# Learned estimates of DFT results for possibly hypothetical materials (not simulated directly)

The (112) surface of ReV₂Ti (Immm) was studied in ML-r2SCAN+rVV10, where its work function φ equals 4.74 eV.

Nb₃K₂SbO₁₁ (P1) was studied in ML-r2SCAN meta-GGA (remark: without LO-TO splitting), where its ω_max(Γ) equals 917 cm-1.

CuCoMnGe₂ (P3m1) was studied in ML-r2SCAN meta-GGA, where its bulk modulus B equals 117 GPa.

CoCaP₂O₇ (P1̄) was studied in ML-r2SCAN+U and HSE06, where its ε_inf equals 2.84.